Output of a DFT surrogate for known or invented materials (not simulated directly):

Task: estimate the ML-r2SCAN result for the (20-21) surface of HfRuGe (P-62m).
Answer: workfunction 4.29 eV

Q: What does ML-r2SCAN give for Ca3Nb2O7 (I4/mmm)?
A: The B<sub>0</sub> is 166 GPa.